Properties predicted by machine learning (not first-principles results)

| compound | theory | remark | result |
|---|---|---|---|
| SrZrO$_3$/Ba$_{0.5}$Sr$_{0.5}$TiO$_3$ heterostructure grown on KTa$_{0.5}$Nb$_{0.5}$O$_3$(001) | an ML model of a dielectric-dependent hybrid+SOC | this method failed a lab check | CBO (Ba$_{0.5}$Sr$_{0.5}$TiO$_3$ relative to SrZrO$_3$) -1.82 eV |
| β-Al1.5Ga0.5O3/β-In0.25Ga1.75O3 on β-Ga2O3(−201) | an ML model of a dielectric-dependent hybrid+SOC | this method failed a lab check | CBO (β-In$_{0.25}$Ga$_{1.75}$O$_3$ relative to β-Al$_{1.5}$Ga$_{0.5}$O$_3$) -1.26 eV |